## TiRaSe<sub>3</sub> in Cc, monoclinic
ML-r2SCAN+rVV10 results
heat of formation: -1.73 eV per atom

## V<sub>3</sub>Cd<sub>3</sub>RbO<sub>11</sub> in P2<sub>1</sub>/c, monoclinic
ML-HSE06 results
heat of formation: -2.06 eV per atom

## SrMg2F6 in P-31m
ML-r2SCAN+U results
heat of formation: -3.91 eV per atom

## KBiC<sub>2</sub>O<sub>6</sub> in P2<sub>1</sub>, monoclinic
ML-r2SCAN results
heat of formation: -1.61 eV per atom